Machine-learning estimates, not calculations

| formula | functional | remark | work of separation [J/m²] |
|---|---|---|---|
| corundum-structured alumina(01$\bar{1}$2)–titanium(0001) interface | ML-r²SCAN+rVV10 | this method failed a lab check: a work of adhesion's change between two substrates | 2.55 |
| tetragonal yttrium disilicide (103)/silicon disulfide (110) stack | ML-r²SCAN+rVV10 | this method failed a lab check: work of separation | 0.25 |
| I4/mcm Mo5Si3(100) on Pm-3m LiTl(100) | ML-r²SCAN+rVV10 | - | 2.08 |
| titanium trialuminide (101)/indium antimonide (110) stack | ML-r²SCAN+rVV10 | this method failed a lab check: work of separation | 1.79 |
| Fm-3m Au(111) on I4/mmm BaO2(001) | ML-r²SCAN+rVV10 | this method failed a lab check: work of separation | 0.73 |
| Ni$_2$In$_3$(10$\bar{1}$0)/trinickel diselenide (10$\bar{1}$1) stack | ML-r²SCAN+rVV10 | - | 1.44 |
| thulium(10$\bar{1}$1)/magnesium silicon arsenide (110) stack | ML-r²SCAN+rVV10 | this method failed a lab check: work of separation | 2.5 |
| Mg$_3$NF$_3$(100)/nickel oxide (100) stack | ML-r²SCAN+rVV10 | - | 2.25 |
| osmium monosilicide (100)/silicon(111) stack | ML-r²SCAN+rVV10 | - | 3.68 |
| Pm-3m TiTc(111) on Fm-3m MgO(100) | ML-r²SCAN+rVV10 | this method failed a lab check: work of separation | 1.12 |
| silver subfluoride (10$\bar{1}$0)/Ni$_3$Sn$_4$(001) stack | ML-r²SCAN+rVV10 | - | 1.68 |
| Hf$_3$Si$_2$(110)/aluminum(100) stack | ML-r²SCAN+rVV10 | - | 3.6 |